{"compound": "tetragonal N5Zn4", "space_group": "I4/mmm, #139", "method": "ML-r²SCAN", "lightness in the CIE L*a*b* color space": 60.3}
{"compound": "tetragonal Zr3Ir2", "space_group": "I4/mmm, #139", "method": "ML-r²SCAN", "lightness in the CIE L*a*b* color space": 77.6}
{"compound": "hexagonal Ti5Tl3S", "space_group": "P63/mcm, #193", "method": "ML-r²SCAN", "lightness in the CIE L*a*b* color space": 75.7}
{"compound": "orthorhombic CaAu10Ga2", "space_group": "Fmmm, #69", "method": "ML-r²SCAN", "lightness in the CIE L*a*b* color space": 87.9}
{"compound": "orthorhombic AuZnN2", "space_group": "Pnma, #62", "method": "ML-r²SCAN", "lightness in the CIE L*a*b* color space": 59.5}
{"compound": "monoclinic Y12Ni2SbTe6As3", "space_group": "P2/m, #10", "method": "ML-r2SCAN+rVV10", "lightness in the CIE L*a*b* color space": 61.4}
{"compound": "tetragonal Ag5ZnSb", "space_group": "P4/mmm, #123", "method": "ML-r²SCAN", "lightness in the CIE L*a*b* color space": 89.0}
{"compound": "monoclinic Y8Lu3HfAs3C2", "space_group": "Cm, #8", "method": "ML-r2SCAN+rVV10", "lightness in the CIE L*a*b* color space": 68.1}
{"compound": "Li2In2BiSb", "space_group": "P4/nmm", "method": "ML-r2SCAN+rVV10", "lightness in the CIE L*a*b* color space": 81.8}
{"compound": "hexagonal WPt7", "space_group": "P-6m2, #187", "method": "ML-r²SCAN", "lightness in the CIE L*a*b* color space": 85.4}
{"compound": "rhombohedral Sr4PrGa6As12Ru6", "space_group": "R-3m, #166", "method": "ML-r²SCAN", "lightness in the CIE L*a*b* color space": 71.6}
{"compound": "tetragonal HfVSi", "space_group": "P4/nmm, #129", "method": "ML-r²SCAN", "lightness in the CIE L*a*b* color space": 78.4}
{"compound": "tetragonal Y2Al2Mo6Rh", "space_group": "I4/mmm, #139", "method": "ML-r²SCAN", "lightness in the CIE L*a*b* color space": 80.6}
{"compound": "orthorhombic NiSnSb2", "space_group": "Immm, #71", "method": "ML-r²SCAN", "lightness in the CIE L*a*b* color space": 83.4}
{"compound": "tetragonal LaPdAuSi2", "space_group": "I-4m2, #119", "method": "ML-r²SCAN", "lightness in the CIE L*a*b* color space": 73.1}
{"compound": "tetragonal In8Ga3Sn4", "space_group": "P-4m2, #115", "method": "ML-r²SCAN", "lightness in the CIE L*a*b* color space": 94.7}